Machine-learning estimates, not calculations

ML-predicted r2SCAN+rVV10 run on B2 PrMg(111) on a MAX-phase Ti2GaN(0001) substrate finished: work of separation (WoS) = 2.58 J m⁻²
ML-predicted r2SCAN+rVV10 run on antifluorite Na2O(111) on a trigonal BaMg2P2(0001) substrate finished: work of separation (WoS) = 0.73 J m⁻²
ML-predicted r2SCAN+rVV10 run on β-Ta2N(10-10) on a cubic Mo3Si(110) substrate finished: work of separation (WoS) = 5.09 J m⁻²
ML-predicted r2SCAN+rVV10 run on trigonal Sb2Te(0001) on a trigonal CaCd2As2(0001) substrate (remark: this method failed a lab check: work of separation) finished: work of separation (WoS) = 0.6 J m⁻²
ML-predicted r2SCAN+rVV10 run on tetragonal ZrH2(101) on an α-V2C(110) substrate finished: work of separation (WoS) = 3 J m⁻²
ML-predicted r2SCAN+rVV10 run on Fm-3m CaSe(100) on Pnma ThS2(100) finished: work of separation (WoS) = 0.34 J m⁻²
ML-predicted r2SCAN+rVV10 run on Sn(100) deposited on YSi(111) (CrB type) (remark: this method has passed no lab check, and failed one on pairs that react) finished: interfacial cleavage energy = 1.46 J m⁻²
ML-predicted r2SCAN+rVV10 run on cubic TiC(100) on a tetragonal PbClF(001) substrate (remark: this method failed a lab check: work of separation) finished: work of separation (WoS) = 0.35 J m⁻²